Estimates, from a fitted model

Columns: ML-estimated shear modulus [GPa]; ML-estimated thermal conductivity k [W m⁻¹ K⁻¹]; ML-estimated enthalpy of formation [eV/atom]; ML-estimated mean atomic volume [Å³ per atom]
Ni9Sn4: 54 25.6 -0.22 13.5
Ta0.6Nb0.4C0.994: 213 48.9 -0.75 11.0
trigonal Mg(KO)$_2$ (P-3m1): 23.8 2.86 -2.03 17.0
RbNbSe$_2$O$_9$: 19.1 1.72 -1.55 16.0
ScMn: 42.2 24.3 -0.16 17.7
HoCuGe: 58 7.2 -0.68 18.5
Zr0.08Mg0.92Zn2: 38.3 32.9 -0.15 16.5
Mg4Mo2Cu3Ti2O17: 53 2.12 -2.35 11.4
Sc2RuSe: 47.4 8.5 -1.09 18.9
B$_2$CoRu: 153 31.5 -0.36 8.9
GdCu$_4$: 37.9 36.9 -0.16 15.3
MoF4: 23.7 4.05 -2.50 12.9
TiNbPO$_6$: 49.1 2.57 -2.82 12.6
K$_{10}$Zn$_3$Sn$_2$Sb$_8$: 10.6 0.86 -0.47 35
Ta0.94Nb0.06C0.994: 221 49.8 -0.74 11.0
V$_{0.5}$Zr$_{0.5}$C$_{0.94}$: 177 21.2 -0.78 11.1